A fitted model's guesses for known or invented materials:

Within ML-r²SCAN, a neutral Ca monovacancy in CaSc2IrRh2 in P6/mmm (at the Ca-rich extreme) is found to have a formation energy of 2.85 eV.
Within ML-r2SCAN+rVV10 with HSE06 band edges, 1L HfS2 on a Ru(10-10) electrode (remark: this method failed a lab check) is found to have an electron barrier of 0.56 eV.
Within ML-r2SCAN+rVV10, Cs3SbF6 in R3 is found to have an estimated band gap of 4.99 eV.
IrMn4O9 in P4/n was studied in ML-r2SCAN+U (remark: without LO-TO splitting), where its highest zone-center phonon equals 740 cm⁻¹.
Within an ML model of the study of adsorption in HSE06 (starting from r2SCAN+rVV10's structures), the HgTe8IrRuAu (010) surface in Cm is found to have an adsorption energy of CO by HSE06 of -1.12 eV.
Within ML-r²SCAN, Ag8Bi5Rh in P6_3/mmc is found to have an estimated band gap of 0.00 eV.
Within ML-r²SCAN, a neutral Cu vacancy in Zr6Cu7Zn16 in Fm-3m (Cu-rich) is found to have a formation energy of 1.07 eV.
Within ML-r²SCAN, the Co3InSn (10-17) surface in R-3m is found to have a work function of 4.41 eV.
Within ML-r2SCAN+rVV10, amorphous Ni72Al28 oxide (remark: a learned potential made the glass) is found to have a formation energy of -2.08 eV/atom.
In0.375Ga0.625P/In0.625Ga0.375P on a (001) In0.625Al0.375As substrate was studied in ML-HSE06 + SOC (remark: this method failed a lab check), where its hole barrier from the first layer into the second equals 0.10 eV.
The (213) surface of V2Zr in I4/mmm was studied in ML-r²SCAN, where its surface energy equals 2.06 J/m².
Ge and Zr on each other's sites in Zr5Ge3 in P63/mcm (charge: 0) was studied in ML-r²SCAN, where its energy to exchange two nearby atoms equals 4.90 eV.
Within ML-r2SCAN+rVV10, Rb12Bi2Ru7Pt in P63mc is found to have a plasma frequency of 1.42 eV.
Se on Sb's site in NbFeSb in F-43m was studied in ML-r2SCAN with HSE06 band edges (remark: further charges may be stable), where its transition level above valence band (+1/0) equals 1.21 eV.
Within ML-r²SCAN, the As24Pt5 (10-17) surface in R-3m is found to have an adsorption energy of CO by r2SCAN of -0.70 eV.
Within ML-HSE06 + SOC, Si0.15625Ge0.84375/Ge on a (110) ZnSe substrate (remark: this method failed a lab check) is found to have a hole barrier from the first layer into the second of -0.13 eV.
the Rb2CeUTe4 (011) surface in P-1 (from the bulk band edges) was studied in ML-HSE06, where its ionization energy equals 3.61 eV.
The (010) surface of Ni3MoO4 in Pmn21 was studied in ML-r²SCAN, where its ionization energy equals 4.48 eV.
Within ML-r²SCAN, Ba5B4WO14 in P4/mnc (temperature: 300 K) is found to have an isotopically pure lattice thermal conductivity of 1.05 W/(m K).
the SrAg2Te2 (210) surface in Pnma was studied in an ML model of the study of adsorption in HSE06 (starting from r2SCAN's structures), where its adsorption energy of CO by HSE06 equals -0.27 eV.
Ti4RhPd in P4/mmm was studied in ML-r²SCAN, where its plasma frequency equals 3.85 eV.
GdScTe2 in R3m was studied in ML-r2SCAN+rVV10, where its estimated band gap equals 0.00 eV.
the ordered Ag2In2.5Ga0.5 (001) surface in C2/m was studied in ML-r²SCAN, where its work function equals 4.14 eV.
Within ML-r2SCAN+rVV10 with HSE06 band edges, 1L MoSe2 on a Pd(110) electrode (remark: this method failed a lab check) is found to have an electron barrier of 0.97 eV.